Estimates for ideal, clean interfaces

## CsCl-type PrHg(111) on a fcc Au(111) substrate
surrogate r²SCAN+rVV10 results
work of separation: 2.55 J/m²

## Pm-3m RbGeI3(110) on Pnma Sr3SiO(100)
surrogate r²SCAN+rVV10 results
work of separation: 0.97 J/m²

## orthorhombic BaPd(111) on a C49 ZrSi2(010) substrate
surrogate r²SCAN+rVV10 results
work of separation: 2.47 J/m²

## hexagonal YCuO2(11-20) on an orthorhombic BaPdS2(110) substrate
surrogate r²SCAN+rVV10 results
work of separation: 1.25 J/m²

## hexagonal Hf5Si3(10-11) on a tetragonal Ta2B(101) substrate
surrogate r²SCAN+rVV10 results
work of separation: 4.49 J/m²

## hexagonal YB2(10-11) on a hexagonal CdS(11-20) substrate
surrogate r²SCAN+rVV10 results
remark: this method failed a lab check: work of separation
work of separation: 1.79 J/m²

## rhombohedral GeTe(11-20) on a cubic CsBr(110) substrate
surrogate r²SCAN+rVV10 results
work of separation: 0.3 J/m²

## bcc V(110) on a hexagonal MnTe(0001) substrate
surrogate r²SCAN+rVV10 results
remark: this method failed a lab check: work of separation
work of separation: 2 J/m²

## tetragonal Ni3P(110) on a cubic Cu3Au(110) substrate
surrogate r²SCAN+rVV10 results
work of separation: 2.78 J/m²

## hexagonal Zr5Al3C(10-11) on an anti-ThCr2Si2-type La2BiO2(103) substrate
surrogate r²SCAN+rVV10 results
work of separation: 1.87 J/m²

## P63/mmc Tm(10-10) on Pnnm Zr2Se(100)
surrogate r²SCAN+rVV10 results
work of separation: 2.23 J/m²

## Cmcm ZrTe5(010) on P-1 Bi4O7(010)
surrogate r²SCAN+rVV10 results
remark: this method failed a lab check: work of separation
work of separation: 0.24 J/m²

## hexagonal Co(0001) on a trigonal La2O3(01-11) substrate
surrogate r²SCAN+rVV10 results
remark: this method failed a lab check: work of separation
work of separation: 1.32 J/m²

## cubic ScPt3(100) on a cubic SrZrO3(110) substrate
surrogate r²SCAN+rVV10 results
remark: this method failed a lab check: work of separation
work of separation: 1.87 J/m²

## B2 ErMg(110) on a tetragonal AgInS2(101) substrate
surrogate r²SCAN+rVV10 results
remark: this method failed a lab check: work of separation
work of separation: 2.39 J/m²

## body-centered tetragonal In(101) on a cubic Rb2Se(111) substrate
surrogate r²SCAN+rVV10 results
remark: this method failed a lab check: work of separation
work of separation: 0.36 J/m²